Machine-learning estimates, not calculations

ML-predicted r2SCAN+rVV10 gives cubic TiN(100) on a hexagonal K3As(0001) substrate (remark: this method failed a lab check: work of separation) a W_sep of 0.4 J/m².
ML-predicted r2SCAN+rVV10 gives tetragonal Ta5Si3(110) on an orthorhombic YAlO3(100) substrate (remark: this method failed a lab check: work of separation) a W_sep of 2.1 J/m².
ML-predicted r2SCAN+rVV10 gives cubic K2SnCl6(100) on a tetragonal Zr3GeO8(001) substrate a W_sep of 0.3 J/m².
ML-predicted r2SCAN+rVV10 gives cubic ZrIr3(100) on a fcc Rh(111) substrate a W_sep of 5.4 J/m².
ML-predicted r2SCAN+rVV10 predicts that tetragonal FePd(001) on an α-Al(111) substrate has a W_sep of 3.7 J/m².
ML-predicted r2SCAN+rVV10 gives cubic HoTl(110) on an anti-ThCr2Si2-type Gd2BiO2(001) substrate a W_sep of 2.2 J/m².
ML-predicted r2SCAN+rVV10 gives Fm-3m Ir2P(110) on Fddd Ag2SO4(011) (remark: this method failed a lab check: work of separation) a W_sep of 1.5 J/m².
ML-predicted r2SCAN+rVV10 gives cubic Rb2Se(111) on a rocksaline MgMoN2(0001) substrate a W_sep of 1.3 J/m².
ML-predicted r2SCAN+rVV10 predicts that hexagonal Hf5Ge3(10-10) on a monoclinic Sr2B2O5(001) substrate (remark: this method failed a lab check: work of separation) has a W_sep of 1.8 J/m².
ML-predicted r2SCAN+rVV10 gives hexagonal WC(11-20) on a γ′-Cu3Al(001) substrate a W_sep of 3.4 J/m².
ML-predicted r2SCAN+rVV10 predicts that cubic AcH2(111) on an antiperovskite Ti3AlC(110) substrate has a W_sep of 2 J/m².
ML-predicted r2SCAN+rVV10 predicts that F-43m GaAs(110) on R-3m AgInO2(01-12) has a W_sep of 0.7 J/m².
ML-predicted r2SCAN+rVV10 predicts that B2 TiRe(100) on an orthorhombic HfSi2(010) substrate has a W_sep of 5.8 J/m².
ML-predicted r2SCAN+rVV10 predicts that B27-TiB(001) on an orthorhombic Ti9Se2(010) substrate has a W_sep of 3.5 J/m².
ML-predicted r2SCAN+rVV10 predicts that bct Pa(101) on a monoclinic Ni3Sn4(001) substrate has a W_sep of 3.3 J/m².
ML-predicted r2SCAN+rVV10 predicts that Al(001) deposited on tetragonal zirconia-structured HfO2(001) (remark: this method failed a lab check: a work of adhesion's change between two substrates) has a W_sep of 1.1 J/m².
ML-predicted r2SCAN+rVV10 gives P-62m TaN(11-20) on Fm-3m SrSe(100) (remark: this method failed a lab check: work of separation) a W_sep of 0.8 J/m².
ML-predicted r2SCAN+rVV10 predicts that orthorhombic Pd7Se4(100) on a hexagonal PtSb(10-10) substrate has a W_sep of 1.7 J/m².
ML-predicted r2SCAN+rVV10 predicts that P63/mmc Ti3Al(0001) on P-3m1 SiTe2(0001) has a W_sep of 2.6 J/m².
ML-predicted r2SCAN+rVV10 gives cubic YPd3(100) on an orthorhombic LaAsTe(001) substrate (remark: this method failed a lab check: work of separation) a W_sep of 2.2 J/m².
ML-predicted r2SCAN+rVV10 gives orthorhombic Ca2SnO4(101) on a half-Heusler YPtSb(110) substrate a W_sep of 1.5 J/m².
ML-predicted r2SCAN+rVV10 gives hexagonal Be(10-10) on a rhombohedral AlF3(01-12) substrate (remark: this method failed a lab check: work of separation) a W_sep of 0.7 J/m².
ML-predicted r2SCAN+rVV10 gives hexagonal TiB2(10-11) on a cubic Laves phase YNi2(111) substrate a W_sep of 3.5 J/m².
ML-predicted r2SCAN+rVV10 gives Mg(0001) deposited on LaScO3(001) (remark: this method failed a lab check: a work of adhesion's change between two substrates) a W_sep of 1 J/m².
ML-predicted r2SCAN+rVV10 gives cubic ZnAl2O4(100) on a cubic Ge(100) substrate a W_sep of 1.8 J/m².
ML-predicted r2SCAN+rVV10 gives monoclinic TaAs2(20-1) on a cubic HfRu(111) substrate a W_sep of 3.5 J/m².
ML-predicted r2SCAN+rVV10 gives orthorhombic Nb2B3(010) on a B1 NaI(100) substrate (remark: this method failed a lab check: work of separation) a W_sep of 0.7 J/m².
ML-predicted r2SCAN+rVV10 predicts that tetragonal Pd4S(001) on a tetragonal AgTcO4(001) substrate (remark: this method failed a lab check: work of separation) has a W_sep of 1.3 J/m².
ML-predicted r2SCAN+rVV10 predicts that cubic CoCr2O4(100) on a perovskite PrScO3(100) substrate has a W_sep of 2.4 J/m².
ML-predicted r2SCAN+rVV10 gives Cmc21 Ag2GeS3(100) on P63mc InN(10-10) a W_sep of 0.8 J/m².
ML-predicted r2SCAN+rVV10 gives cubic Ca(111) on a L12 Ni3Si(100) substrate a W_sep of 2.8 J/m².
ML-predicted r2SCAN+rVV10 predicts that α-V3S(100) on a cubic CdTe(110) substrate (remark: this method failed a lab check: work of separation) has a W_sep of 1.4 J/m².